Neural-network predictions for known or invented materials (not simulated directly)

When Nb2Ag5AsSe9 (space group C2/m) is calculated with ML-r2SCAN+rVV10, the interband ε2 (0.5 eV) is 9.2.
When L12 NbIr3 is calculated with ML-r2SCAN, the interband ε2 (0.5 eV) is 13.3.
When YIrRhSn (space group F-43m) is calculated with ML-r2SCAN, the interband ε2 (0.5 eV) is 37.6.
When Ru2MgAg2 (space group P4/mbm) is calculated with ML-r2SCAN, the interband ε2 (0.5 eV) is 38.8.
We ran ML-r2SCAN on Sc2Co4AlGa3 (space group P-4m2) and found that its interband ε2 (0.5 eV) is 71.
We ran ML-r2SCAN on LaAg10Sn2 (space group Fmmm) and found that its interband ε2 (0.5 eV) is 97.
When Sc4Hf3W2 (space group C2/m) is calculated with ML-r2SCAN, the interband ε2 (0.5 eV) is 76.
When Ca2Pt4Al3Si (space group P-4m2) is calculated with ML-r2SCAN, the interband ε2 (0.5 eV) is 88.
We ran ML-r2SCAN on Ti3Mn3Cu4Au6 (space group R3) and found that its interband ε2 (0.5 eV) is 56.
We ran ML-r2SCAN+rVV10 on Sc9BiSbTe7 (space group Pca21) and found that its interband ε2 (0.5 eV) is 22.3.
When Y6C2ON2 (space group C2/m) is calculated with ML-r2SCAN, the interband ε2 (0.5 eV) is 11.3.
When Sc5TaAl8ZnC3 (space group P4/mmm) is calculated with ML-r2SCAN, the interband ε2 (0.5 eV) is 47.